Sr4Nb2O9 (P63/m), Li on Sr's site, in the growth that favours it most | ML-r²SCAN with HSE06 band edges (remark: further charges may be stable) | defect formation energy at the valence band maximum (q = 0) 1.91 eV
MgNiPd (#74) | ML-r2SCAN meta-GGA | longitudinal wave speed c_L 5.28 km s⁻¹
YBi(VO4)2 (#119) | ML-r2SCAN meta-GGA | binding energy E_pol of a hole polaron 226 meV
Ba3Zr2Cu2SnHgS11 (#8), 300 K | ML-r2SCAN meta-GGA | median group speed of heat-conducting phonon modes 1.88 km s⁻¹
ordered Y2Hf0.5Zr0.5Se2.5S2.5 (#2), 300 K | ML-r²SCAN+U | thermal diffusivity of the lattice 2.40 mm²/s
Pm3SmP4O16 (P321), (0001) surface | ML-r2SCAN meta-GGA | energy of occupied surface states above the valence band maximum 0.420 eV
Dy3CoAlS7 (#173) | ML-r²SCAN and HSE06 | highest longitudinal piezoelectric charge constant d 10.9 pC/N
ScTi3V4FeGe2Sb2 (P-1) | ML-r2SCAN meta-GGA | μ_0M 0.005 T
SrZnOS (#186), sodium substitutional on strontium (NaSr) | ML-r²SCAN, against HSE06's band edges | depth of the defect's deepest level from the nearer band edge 0.62 eV
La2PdPt3Al4 (#115) | ML-r2SCAN meta-GGA | reflectance (λ = 650 nm) 60.4 %
CsTlAu2S2F2 (#40) | ML-r2SCAN meta-GGA | V/N 25.8 Å^3/atom
Hf2Cr3Rh (#12) | ML-r2SCAN meta-GGA | longitudinal wave speed c_L 4.57 km s⁻¹